Predictions of a model fitted to DFT:

[ML-r2SCAN] CaHfSi2O7 (P21/c): hole mass = 4 mₑ
[ML-r²SCAN+rVV10] RhTe2/1L MoSe2 contact: energy per unit area to separate the interface into unrelaxed slabs = 0.3 J/m^2
[ML-HSE06] Ni2VO3(PO4) (Cm): predicted band gap E_g = 3.7 eV
[ML-r²SCAN with HSE06 band edges] interface between PtBi2 and ZnO(000-1) (remark: this method failed a lab check): n-type SBH = 0.8 eV
[ML-RPBE] Y3Mg5NbMoW2 (C2), (100) surface: adsorption energy of atomic carbon at the GGA-RPBE level = 1.9 eV
[ML-r²SCAN+rVV10] tetragonal SnF4(001) grown on MAX-phase Ti2AlN(0001) (remark: this method failed a lab check): W_sep = 4.1 J/m^2
[ML-RPBE] CeNb4S8 (P63/mmc), (10-10) surface: adsorption energy of atomic hydrogen at the GGA-RPBE level = -0.5 eV
[ML-r²SCAN, quasi-harmonic to first order] Sr2AlTlPd4 (Fm-3m): mean linear thermal expansion coefficient at room temperature from r2SCAN = 21 ppm/°C
[ML-HSE06] Li2AgF6 (P42/mnm): predicted band gap E_g = 2.1 eV
[ML-r2SCAN] MnBi2Te2Se2 (C2/m), neutral bismuth vacancy, bismuth-rich environment: formation enthalpy = 1.7 eV
[ML-r²SCAN+rVV10] SrAu2Se4 bilayer (remark: this method failed a lab check): work of separation W_sep = 0.33 J/m^2
[ML-r2SCAN] Au2GaAl3 (P-4m2), (114) surface: energy of hydrogen adsorption with the regularized-restored SCAN (r²SCAN) functional = -0.3 eV
[ML-r²SCAN+U] Mn3Ga2Ge3O12 (Ia-3d): electron effective mass m* = 0.3 mₑ
[ML-r2SCAN] Ta2Ga4Fe2BiO9 (R3m), (11-20) surface: γ_surf = 0.8 J/m^2
[ML-r²SCAN+D4] SrCa2Mg (P4/mmm): heat of formation = 0.0 eV atom⁻¹
[ML-r2SCAN] NH4AuBr3 (Pmc21), neutral bromine vacancy, bromine-rich environment: formation enthalpy = 0.7 eV
[ML-r²SCAN+rVV10 with HSE06 band edges] Zn(0001) bonded to 4H-type SiC(11−20): n-type SBH = 1.5 eV
[ML-r²SCAN+rVV10 with HSE06 band edges] Ru(0001) bonded to Y2O3(110): n-type SBH = 2.4 eV
[ML-r²SCAN+rVV10] ZnVO3F (C2/m) (remark: without LO-TO splitting): ω_max(Γ) = 958 cm⁻¹
[ML-r2SCAN] V2AlC on BeTe(110): interfacial energy σ = 0.9 J/m^2
[ML-r²SCAN with HSE06 band edges] Nd3NiAlS7 (P-1), phosphorus substitutional on sulfur, optimal growth conditions for forming the defect (remark: further charges may be stable): midgap formation energy = 1.8 eV
[ML-r²SCAN+rVV10 with HSE06 band edges] tetragonal PrSF(001) with a fcc Ni(111) overlayer (remark: this method failed a lab check; 4f levels left out): n-type SBH = -0.1 eV
[ML-r²SCAN+rVV10] CuGa2NH2Cl bilayer (remark: this method failed a lab check): work of separation W_sep = 0.32 J/m^2
[ML-r2SCAN] Rb4HfO4 (P-1): B_0 = 32 GPa